Estimated by a model fitted to DFT

{"formula": "Ni(110)/RuSb2(010) junction", "xc": "surrogate r2SCAN+rVV10", "remark": "this method failed a lab check: work of separation", "separation work [J m⁻²]": 2.39}
{"formula": "VN(100)/Li2S(110) junction", "xc": "surrogate r2SCAN+rVV10", "remark": "this method failed a lab check: work of separation", "separation work [J m⁻²]": 0.8}
{"formula": "P63/mmc Ti2AlC(0001) on P63/mmc Tl(0001)", "xc": "surrogate r2SCAN+rVV10", "separation work [J m⁻²]": 2.41}
{"formula": "VNi3(112)/RbNdO2(10-14) junction", "xc": "surrogate r2SCAN+rVV10", "remark": "this method failed a lab check: work of separation", "separation work [J m⁻²]": 1.24}